formula  symmetry  case  theory  activation barrier for hopping [eV]
NiS  No. 151  interstitial nickel (Ni_i) diffusion, ion charge: 2, path: the easiest  ML-r2SCAN on a learned potential's paths  0.51
ordered MgTe0.25Se0.75  No. 160  magnesium diffusion via vacancies, ion charge: 2, path: the easiest  ML-r2SCAN+rVV10 on a learned potential's paths  0.74
SrS  No. 225  sulfur diffusion via vacancies, ion charge: -2, path: the easiest  ML-HSE06 on a learned potential's paths  1.85
CdInPS  No. 160  cadmium diffusion via vacancies, ion charge: 2, path: the easiest  ML-HSE06 on a learned potential's paths  1.04
InPdGa3  No. 16  gallium diffusion via vacancies, path: the easiest  ML-r2SCAN on a learned potential's paths  0.44
Mg3In2B2  No. 166  indium diffusion via vacancies, path: the easiest  ML-r2SCAN on a learned potential's paths  0.57
MnNiPd6  P4/mmm  Ni migration by the interstitial mechanism, path: the easiest  ML-r2SCAN on a learned potential's paths  0.52
Lu2TaNbO8  No. 13  lutetium diffusion via vacancies, ion charge: 3, path: the easiest  ML-r2SCAN on a learned potential's paths  2.48
Na4Ce3YS8  No. 166  sulfur diffusion via vacancies, ion charge: -2, path: the easiest  ML-r2SCAN+rVV10 on a learned potential's paths  1.40
YAl4N5  No. 186  yttrium diffusion via vacancies, ion charge: 2, path: the easiest  ML-r2SCAN on a learned potential's paths  1.60
Er2S3  P21/m  S migration by the interstitial mechanism, path: the easiest  ML-r2SCAN+rVV10 on a learned potential's paths  0.54
NbNiB  No. 63  interstitial boron (B_i) diffusion, path: the easiest  ML-r2SCAN on a learned potential's paths  1.88
CaMn2O(PO4)2  No. 5  calcium diffusion via vacancies, ion charge: 2, path: the easiest  ML-r2SCAN+U on a learned potential's paths  2.29
Mg3Be3Al4O12  No. 8  interstitial aluminum (Al_i) diffusion, ion charge: 2, path: the easiest  ML-HSE06 on a learned potential's paths  1.31
LiMgPS4  No. 82  interstitial phosphorus (P_i) diffusion, ion charge: 2, path: the easiest  ML-HSE06 on a learned potential's paths  0.73
La2HfO5  No. 63  interstitial lanthanum (La_i) diffusion, ion charge: 2, path: the easiest  ML-r2SCAN on a learned potential's paths  1.17
Li4GaIrO6  No. 5  oxygen diffusion via vacancies, ion charge: -2, path: the easiest  ML-HSE06 on a learned potential's paths  1.17
ErThCr4B12  No. 160  interstitial thorium (Th_i) diffusion, path: the easiest  ML-r2SCAN on a learned potential's paths  1.51
Tl2Se3  No. 169  interstitial selenium (Se_i) diffusion, path: the easiest  ML-r2SCAN+rVV10 on a learned potential's paths  0.38
SrO  No. 225  oxygen diffusion via vacancies, ion charge: -2, path: the easiest  ML-r2SCAN on a learned potential's paths  1.65
RaPtO3  No. 2  interstitial radium (Ra_i) diffusion, ion charge: 2, path: the easiest  ML-r2SCAN on a learned potential's paths  0.82
MgPd8In2  C2/m  Pd migration by the interstitial mechanism, path: the easiest  ML-r2SCAN on a learned potential's paths  0.39
Co2Si  I4/mcm  Co migration by the vacancy mechanism, path: the easiest  ML-r2SCAN on a learned potential's paths  1.36
SmTaO4  No. 14  oxygen diffusion via vacancies, ion charge: -2, path: the easiest  ML-HSE06 on a learned potential's paths  0.55